Surrogate-model predictions for materials that may not exist:

At the ML-r²SCAN with HSE06 band edges level, C on N's site in BaSi6N8 [Imm2] (remark: further charges may be stable) shows a (+/0) thermodynamic transition level above the valence band edge of 0.32 eV.

According to ML-r2SCAN, the (1 1 0) surface of B6OsReRu [Pmm2] has a surface energy per unit area of 2.88 J m⁻².

According to ML-r2SCAN, NdScSi [I4/mmm] has a G-modulus of 47.5 GPa.

At the ML-r2SCAN level, Mn2RhSi [P4/mmm] shows an enthalpy of formation of -0.47 eV per atom.

According to ML-r2SCAN, Na4GaSi7ON11 [P1] has an enthalpy of formation of -1.25 eV per atom.

According to ML-RPBE, the (1 1 1) surface of B2ZnZr2 [Cmmm] has a RPBE-calculated adsorption energy E_ads for OH of -1.60 eV.

According to ML-HSE06, B15Cs7Er2O30Zn [R32] (remark: 4f levels left out) has an estimated E_g of 5.95 eV.

At the ML-r²SCAN with HSE06 band edges level, the Pt3Sn/4H-SiC(000-1) metal-semiconductor junction (remark: this method failed a lab check) shows an n-type SBH of 0.96 eV.

According to ML-r²SCAN+rVV10 with HSE06 band edges, I-42d ZnSnP2(110) on Fm-3m NaBr(100) has a valence band lineup (ZnSnP2 measured from NaBr) of 2.06 eV.

According to ML-r2SCAN, the (1 0 1) surface of CaO8Ti4 [C2/m] has a surface energy per unit area of 0.74 J m⁻².

According to ML-r²SCAN with HSE06 band edges, a N dopant on a S site in B2S4Sr [P21/c] (under the most favorable growth conditions for the defect) (remark: further charges may be stable) has a defect formation energy E^f for a mid-gap Fermi level of 1.49 eV.

According to ML-r²SCAN+rVV10, PdIn2 [I4/mmm] has a K_0 of 95 GPa.